La7 Mo6 O30 Sc1 (R-3, rhombohedral); ML-r2SCAN+U and HSE06; static permittivity: 26.4
Cs6 S2 Te1 (P31m, trigonal); ML-r2SCAN+rVV10; static permittivity: 7.6
CaAu2F8 (I4/m); ML-r2SCAN+U and HSE06; static permittivity: 4.68
Be2 Cd3 Hg1 S6 (P2/c, monoclinic); ML-r2SCAN and r2SCAN+rVV10; static permittivity: 11.6
As12 Cd3 Ga12 S2 Te1 (P-1, triclinic); ML-r2SCANh; static permittivity: 12.6
Cu3 Li1 O12 Ta4 (C2, monoclinic); ML-r2SCANh; static permittivity: 43.2
CaBe(SeO3)2 (C2/c); ML-r2SCAN and HSE06; static permittivity: 7.3
Ca1 Ce1 Nb2 O8 (C2, monoclinic); ML-r2SCAN; static permittivity: 30.4
Cs6LaSc3U2S12 (P21/m); ML-r2SCAN and r2SCAN+rVV10; static permittivity: 13.6
K1 Nd1 Te2 (R-3m, rhombohedral); ML-r2SCAN and r2SCAN+rVV10; static permittivity: 12.4
La3 O6 Sc1 (R-3, rhombohedral); ML-r2SCAN; static permittivity: 17.6
Ge1 Rh1 Se1 (P2_1, monoclinic); ML-r2SCAN and r2SCAN+rVV10; static permittivity: 29.4
CsKPdTe2 (Imm2); ML-r2SCAN and r2SCAN+rVV10; static permittivity: 9.9
F3 Li1 Pd1 (Pnma, orthorhombic); ML-r2SCAN+U and HSE06; static permittivity: 6.7
Ba1 Ir2 Li2 Mn2 O12 (I4_122, tetragonal); ML-r2SCAN+U and HSE06; static permittivity: 16.4
Ag1 Ga1 Se4 Sn1 (I-4, tetragonal); ML-r2SCAN and r2SCAN+rVV10; static permittivity: 10.5
KAgC2 (P4/mmm); ML-r2SCANh; static permittivity: 5.99
Ba4 F25 Mg1 Pd6 Sb1 (P2_12_12_1, orthorhombic); ML-r2SCAN and PBEsol+U; static permittivity: 8.7
B16 Cu15 Rh1 S32 (P-4, tetragonal); ML-r2SCAN and r2SCAN+rVV10; static permittivity: 9.8
AgAsSe3 (C2/m); ML-r2SCAN and r2SCAN+rVV10; static permittivity: 15.8
Fe1 Nb1 Sb1 (F-43m, cubic); ML-r2SCAN; static permittivity: 41.5
Cs2HfF6 (C2/c); ML-r2SCAN; static permittivity: 7.9
Ca1 F6 Fe2 (P-31m, trigonal); ML-r2SCAN+U and HSE06; static permittivity: 6.50
Al7 In1 La7 Lu1 O24 (P1, triclinic); ML-r2SCAN; static permittivity: 27.9
Ba1 Cd1 O1 S1 (P6_3mc, hexagonal); ML-r2SCANh; static permittivity: 10.9
Na1 O8 Pt1 S2 (C2/m, monoclinic); ML-r2SCAN; static permittivity: 6.8
F3 O1 Ta1 (R3, rhombohedral); ML-r2SCAN and r2SCAN+rVV10; static permittivity: 11.2
Cu1 F6 Fe1 Na1 (P-31c, trigonal); ML-r2SCAN+U and HSE06; static permittivity: 6.21
Ga1 N3 Sc1 (P6_3cm, hexagonal); ML-r2SCAN; static permittivity: 18.1
Ag1 Au1 F6 (R-3, rhombohedral); ML-r2SCAN; static permittivity: 14.0
Ba4 O15 Se3 Sr2 (P-1, triclinic); ML-r2SCAN; static permittivity: 14.9
CsLaSiO4 (Cm); ML-r2SCAN; static permittivity: 12.0